crystalline Al3V on amorphous Al2O3 / ML-r²SCAN (remark: a learned potential made the glass) / work of separation with slabs frozen at the interface geometry 1.54 J m⁻²
amorphous Ni29Te42S29 / ML-r²SCAN+rVV10 (remark: a learned potential made the glass) / mass per unit volume 5.14 g/cc
Pt6ReIr (space group Pm-3) / ML-r²SCAN / modulus of elasticity in shear 88 GPa
Yb2H8W9N5 (space group Ibam), (110) surface / ML-r²SCAN / surface energy γ 1.58 J m⁻²
SbF3 (space group I23) / ML-HSE / predicted bandgap energy 6.02 eV
SrCaSi (space group Pnma), N substitutional on Si (N_Si) / ML-r²SCAN with HSE06 band edges (remark: further charges may be stable) / (+/0) level relative to the valence band maximum 0.65 eV
La7Ag8HfO16 (space group Cm) / ML-r²SCAN / heat of formation -2.40 eV per atom
Ba5Sr5Ga12O28 (space group Cmc2_1), Ga vacancy (V_Ga) / ML-r²SCAN with HSE06 band edges (remark: further charges may be stable) / (+/0) level relative to the valence band maximum 1.39 eV
Zr2TiO3N2 (space group Cmc2_1), (110) surface / ML-r²SCAN / ionization potential 5.78 eV
melt-quenched amorphous Zr–Y–Al–O–N (30.4 at.% Zr, 5 at.% Y, 3.1 at.% Al, 38.8 at.% O and 22.8 at.% N) / ML-r²SCAN+rVV10 (remark: a learned potential made the glass) / elastic modulus (E) 143 GPa
P63/mmc V2AlC(0001) on R-3m KLaO2(10-14), fit 2 / ML-r²SCAN+rVV10 with HSE06 band edges (remark: this method failed a lab check) / electron barrier height 1.23 eV
monolayer ZrNCl on Cu(111) / ML-r²SCAN+rVV10 with HSE06 band edges (remark: this method failed a lab check) / electron barrier height 0.20 eV
Ag (space group R-3m), dilute Mo impurity / ML-r²SCAN+rVV10 / dissolution energy from the elemental solute 2.66 eV
AgScS2 (space group Pnma), (001) surface / an ML model of the study of adsorption in HSE06 (starting from r²SCAN's structures) / hybrid-DFT (HSE06) adsorption energy for *S 0.72 eV
Cs5InTe4 (space group I-42m) / ML-HSE / high-frequency relative permittivity 4.05
AuGa contact on diamond(111) / ML-r²SCAN / specific interface energy γi 3.50 J m⁻²
KTaxSb1−xO3 (x = 0.75)/AgNbO3 heterostructure, strained to BaTiO3 (001) / an ML model of a dielectric-dependent hybrid + SOC (remark: this method failed a lab check) / VBO (KTa0.75Sb0.25O3 relative to AgNbO3) -1.11 eV
Ca8Al3Ni2Ag2Pt5 (space group C2/c) / ML-r²SCAN / modulus of elasticity in shear 29.3 GPa
Lu2YScC3 (space group P222_1), H interstitial (H_i) / ML-HSE (remark: further charges may be stable) / (+/0) level relative to the valence band maximum 1.04 eV
Sn3TeSe2 (space group Cmc2_1) / ML-r²SCAN+rVV10 / predicted bandgap energy 0.63 eV
Ga2HfO5 (space group Pnnm) / ML-r²SCAN, quasi-harmonic to first order / average linear CTE at 300 K (r2SCAN) 6.5 ppm/°C
SrTiN2 (space group P4/nmm), Al substitutional on Ti (Al_Ti), under the most favorable growth conditions for the defect / ML-r²SCAN with HSE06 band edges (remark: further charges may be stable) / midgap formation energy 1.32 eV
Al7BN8 (space group Cm), 300 K / ML-r²SCAN / kL (no isotope scattering) 49 W/m·K
Sn(100) on top of Y2SiO5(−111) (X2 oxyorthosilicate structure) / ML-r²SCAN+rVV10 with HSE06 band edges / electron barrier height 2.92 eV
amorphous Ge30Se34S36 / ML-r²SCAN (remark: a learned potential made the glass) / static dielectric constant 6.61
La15Fe2As2O23 (space group R-3m) / ML-r²SCAN, quasi-harmonic to first order / average linear CTE at 300 K (r2SCAN) 9.9 ppm/°C
glassy silicon germanium aluminum oxide (Si0.61Ge0.23Al0.16O1.92) / ML-r²SCAN+rVV10 (remark: a learned potential made the glass) / elastic modulus (E) 64 GPa
Ti4SnGeC2 (space group P-6m2) / ML-r²SCAN / unscreened plasma frequency 4.28 eV
La3Mg3Zr4In4Cu4 (space group Pmm2), (100) surface / ML-RPBE / Ead of C using RPBE 1.51 eV
Na2HgSe2 (space group C2/m) / ML-HSE / high-frequency relative permittivity 4.32
CrFe5P3 (space group Amm2), (011) surface / ML-r²SCAN / surface energy γ 1.60 J m⁻²
TiFe2P2 (space group P-3m1), (10-10) surface / ML-RPBE / adsorption energy of OOH calculated with the RPBE functional 2.79 eV